compound  symmetry  system  functional  remark  result
cubic VN (100)/cubic Li$_{2}$S (110) interface  -  -  ML-r²SCAN+rVV10 with HSE06 band edges  this method failed a lab check  n-type barrier height 1.8 eV
Sb$_{19}$S$_{69}$Te$_{12}$ glass  -  -  ML-r²SCAN with HSE06's shift  a learned potential made the glass; this method failed a lab check  estimated Tauc band gap 1.3 eV
monolayer GaTe on TiC(100)  -  -  ML-r²SCAN+rVV10 with HSE06 band edges  this method failed a lab check  n-type barrier height 0.9 eV
As1 Cd1 P1 Sn1  No. 24  $\mathrm{C_{P}}$ defect  ML-DFT-HSE06  further charges may be stable  charge-state transition level (0/-1) referenced to the VBM 0.0 eV
Lu$_{3}$W/amorphous ZrO$_{2}$, with 4.5 interfacial O atoms per nm²  -  -  ML-DFT-r2SCAN  a learned potential made the glass  unrelaxed W$_{sep}$ 4.6 J/m²
Be$_{3}$W/amorphous ZrO$_{2}$  -  -  ML-DFT-r2SCAN  a learned potential made the glass; this method failed a lab check  effective work function 3.8 eV
amorphous Si80Mg15B5 oxynitride with 44% N  -  -  ML-DFT-r2SCAN  a learned potential made the glass  static dielectric constant 6.8
Mo$_{2}$N on top of 6H-SiC (000$\bar{1}$)  -  -  ML-DFT-r2SCAN  -  interface energy per unit area 1.1 J/m²
CaAg on top of Si (111), with Al segregated at the interface  -  -  ML-DFT-r2SCAN  -  interface energy per unit area 0.1 J/m²
In$_{0.5625}$Ga$_{0.4375}$As$_{0.9375}$P$_{0.0625}$/MgS$_{1-x}$Se$_{x}$ (x = 0.6875) (substrate: In$_{0.962}$Ga$_{0.038}$P(001))  -  -  ML-HSE06 + SOC  this method failed a lab check  valence band discontinuity ΔE$_{v}$ (positive if higher in In$_{0.5625}$Ga$_{0.4375}$As$_{0.9375}$P$_{0.0625}$) 1.9 eV
amorphous Ti58Zr42 oxide  -  -  ML-DFT-r2SCAN  a learned potential made the glass  static dielectric constant 28
As1 Ni9 V2  No. 123  (001) surface plane  ML-DFT-r2SCAN  -  work function Φ 4.9 eV
P42/mnm MoO2(001) on R3m InSe(0001)  -  -  ML-r²SCAN+rVV10 with HSE06 band edges  this method failed a lab check  n-type barrier height -0.3 eV
In$_{34}$Ge$_{25}$Se$_{29}$Te$_{12}$ glass  -  -  ML-r²SCAN+rVV10  a learned potential made the glass  E 38 GPa
Zr$_{0.9}$Si$_{0.1}$O$_{0.781}$N$_{0.813}$ glass  -  -  ML-r²SCAN+rVV10  a learned potential made the glass  density ρ 5.4 g/cc
LaPd3Bi3  P63/m  neutral Bi vacancy, Bi-rich  ML-DFT-r2SCAN  -  formation energy 1.3 eV
amorphous Ti69Ga24Ta7 oxide  -  -  ML-r²SCAN+rVV10  a learned potential made the glass  density ρ 4.6 g/cc
Cs2 Ge1 P2  No. 72  -  ML-DFT-HSE06  -  estimated energy gap 1.9 eV
rhombohedral Ba$_{2}$BiSbO$_{6}$ (01$\bar{1}$2)/palmierite-type Sr$_{3}$V$_{2}$O$_{8}$ (0001) heterojunction  -  -  ML-r²SCAN+rVV10 with HSE06 band edges  -  valence band discontinuity ΔE$_{v}$ (positive if higher in Ba$_{2}$BiSbO$_{6}$) 2.2 eV
Y$_{x}$Bi$_{1-x}$ScO$_{3}$ (x = 0.5)/BiScO$_{3}$ (substrate: BaSn$_{0.5}$Ge$_{0.5}$O$_{3}$(001))  -  -  an ML model of a dielectric-dependent hybrid + SOC  this method failed a lab check  valence band discontinuity ΔE$_{v}$ (positive if higher in Y$_{0.5}$Bi$_{0.5}$ScO$_{3}$) 0.1 eV
73.4HfO$_{2}$–23.4Ta$_{2}$O$_{5}$–3.2La$_{2}$O$_{3}$ glass (mol%)  -  -  ML-r²SCAN+rVV10  a learned potential made the glass  density ρ 8.7 g/cc
B6 Sn10 Sr3 Yb3  No. 28  -  ML-DFT-r2SCAN  -  free-carrier plasma frequency 2.2 eV
TaB on top of 3C-SiC (110)  -  -  ML-r²SCAN with HSE06 band edges  this method failed a lab check  n-type barrier height 0.6 eV
trigonal Cs$_{2}$PtC$_{2}$ (10$\bar{1}$0)/cubic GaSb (100) heterojunction, fit 2  -  -  ML-r²SCAN+rVV10 with HSE06 band edges  -  valence band discontinuity ΔE$_{v}$ (positive if higher in Cs$_{2}$PtC$_{2}$) 0.4 eV
Ag2 Pt1  No. 74  (010) surface plane  ML-DFT-r2SCAN  -  surface energy σ 1.3 J/m²
Co2 Fe11 Pd1 V4  No. 63  -  ML-DFT-r2SCAN  -  resistivity ρ at 300 K 27 μΩ-cm
Sr2Ir2In  C2/c  (110) surface  ML-DFT-r2SCAN  -  work function Φ 2.4 eV
MgMnTe2  P3m1  (0001) surface  ML-DFT-r2SCAN  -  ionisation energy 5.8 eV
amorphous Bi48N32Al20 oxide  -  -  ML-r²SCAN+rVV10  a learned potential made the glass  energy of formation -1.7 eV atom⁻¹
fcc Pd (100)/tetragonal BaZrN$_{2}$ (001) interface  -  -  ML-r²SCAN+rVV10 with HSE06 band edges  this method failed a lab check  n-type barrier height 0.8 eV
P (elemental phosphorus)  No. 166  In as a dilute alloying solute  ML-r²SCAN+rVV10  -  solution energy relative to the elemental solute 0.9 eV
Ge$_{33}$Sn$_{10}$Se$_{27}$Pb$_{30}$ glass  -  -  ML-r²SCAN+rVV10  a learned potential made the glass  density ρ 6.5 g/cc